## Al0.75Ga0.25As0.5625Sb0.4375/AlAs0.75Sb0.25, (001) orientation, at the in-plane lattice constant of GaAs0.125Sb0.875
ML-HSE06 + SOC results
remark: this method failed a lab check
conduction-band offset (second layer minus the first layer): -0.2 eV

## Zn0.75Mg0.25Se/Ge0.875Sn0.125, (110) orientation, at the in-plane lattice constant of ZnS0.4Te0.6
ML-HSE06 + SOC results
remark: this method failed a lab check
conduction-band offset (second layer minus the first layer): -0.4 eV

## In0.9375Ga0.0625As/Hg0.3125Zn0.6875S, (001) orientation, at the in-plane lattice constant of In0.125Al0.875As
ML-HSE06 + SOC results
remark: this method failed a lab check
conduction-band offset (second layer minus the first layer): 0.3 eV

## MgS0.1875Se0.8125/In0.5625Ga0.4375As0.75Sb0.25, (001) orientation, at the in-plane lattice constant of InP
ML-HSE06 + SOC results
remark: this method failed a lab check
conduction-band offset (second layer minus the first layer): -1.0 eV